Neural-network predictions for real and hypothetical materials (not calculations).

[ML-r2SCAN+rVV10] BeSi4Te3S5 in Pbcm, at 300 K: kL (no isotope scattering) = 2.93 W/(m K)